Estimates for ideal, clean interfaces

{"compound": "cubic iridium(110) grown on cubic PtSn₂(110)", "method": "ML-predicted r2SCAN+rVV10", "work of separation [J/m²]": 3.5}
{"compound": "cubic hafnium oxide (110) grown on cubic cesium hexachloroplatinate (110)", "method": "ML-predicted r2SCAN+rVV10", "work of separation [J/m²]": 0.4}
{"compound": "tetragonal TiAlN₂(001) [rock salt (100)] grown on hexagonal lanthanum fluoride selenide (10-14)", "method": "ML-predicted r2SCAN+rVV10", "remark": "this method failed a lab check: work of separation", "work of separation [J/m²]": 1.2}
{"compound": "monoclinic tantalum diantimonide (001) grown on cubic zirconia(111)", "method": "ML-predicted r2SCAN+rVV10", "remark": "this method failed a lab check: work of separation", "work of separation [J/m²]": 1.7}
{"compound": "hexagonal tungsten diboride (0001) grown on B2 PrHg(110)", "method": "ML-predicted r2SCAN+rVV10", "work of separation [J/m²]": 3}
{"compound": "tetragonal lanthanum oxychloride (001) grown on spinel zinc chromite (100)", "method": "ML-predicted r2SCAN+rVV10", "work of separation [J/m²]": 1.3}
{"compound": "CsCl-type ErMg(100) grown on B1 sodium hydride (100)", "method": "ML-predicted r2SCAN+rVV10", "remark": "this method failed a lab check: work of separation", "work of separation [J/m²]": 0.8}
{"compound": "tetragonal niobium arsenide (101) grown on rhombohedral sodium yttrium sulfide (0001)", "method": "ML-predicted r2SCAN+rVV10", "remark": "this method failed a lab check: work of separation", "work of separation [J/m²]": 0.3}